Within ML-r²SCAN+rVV10 with HSE06 band edges, SiSe2(110) on top of Bi2Te3(0001) is found to have a valence offset (film less substrate) of -0.92 eV.